Machine-learning estimates, not calculations

{"compound": "2H-aluminum nitride", "system": "Si-on-N substitution adjacent to a Zn-on-Al substitution", "method": "estimated HSE", "E_bind (Fermi level at the valence band maximum, energy released on pairing) [eV]": 3.52}
{"compound": "monoclinic zirconia", "space_group": "P21/c", "system": "Ta-on-Zr substitution adjacent to a Zn-on-Zr substitution", "method": "ML-estimated HSE", "E_bind (Ta_Zr[+1] + Zn_Zr[+1] ⇌ (Ta_Zr–Zn_Zr)[+2], energy released on pairing) [eV]": 0.03}
{"compound": "4H-SiC", "space_group": "P63mc", "system": "Cl on C's site next to vanadium (V, which isn't a vacancy) on C's site", "method": "ML-estimated HSE", "E_bind (Cl_C[-1] + vanadium_C[-1] ⇌ (Cl_C–vanadium_C)[-2], energy released on pairing) [eV]": 0.52}
{"compound": "HfO2", "space_group": "Pca21", "system": "B on Hf's site next to interstitial H", "method": "surrogate HSE", "E_bind (B_Hf[0] + H_i[+1] ⇌ (B_Hf–H_i)[+1], energy released on pairing) [eV]": 1.01}
{"compound": "alpha-alumina", "space_group": "R-3c", "system": "Br-on-O substitution adjacent to a missing Al atom", "method": "ML-estimated HSE", "remark": "shallow levels aren't counted", "trap level E_t − E_v (-1/-2) [eV]": 2.24}
{"compound": "tetragonal strontium titanate", "space_group": "I4/mcm", "system": "B-on-Sr substitution adjacent to a Re-on-Sr substitution", "method": "estimated HSE", "remark": "shallow levels aren't counted", "trap level E_t − E_v (+2/+1) [eV]": 2.94}
{"compound": "monoclinic gallium oxide", "system": "La-on-Ga substitution adjacent to a Si-on-O substitution", "method": "surrogate HSE", "E_bind (La_Ga[0] + Si_O[0] ⇌ (La_Ga–Si_O)[0], energy released on pairing) [eV]": 0.07}
{"compound": "wurtzite GaN", "space_group": "P63mc", "system": "O on N's site next to interstitial vanadium (V, which isn't a vacancy)", "method": "ML-estimated HSE", "E_bind (O_N[+1] + vanadium_i[+2] ⇌ (O_N–vanadium_i)[+3], energy released on pairing) [eV]": -1.14}